Estimates for ideal, clean interfaces

Compound & Method & W$_{sep}$ [J/m^2] \\
\hline
Pnma SrCaGe(100) on Cmc21 Si2N2O(010) & ML-estimated r2SCAN+rVV10 & 2.5 \\
P-43m Cu3NbSe4(110) on F-43m CdTe(110) & ML-estimated r2SCAN+rVV10 & 0.5 \\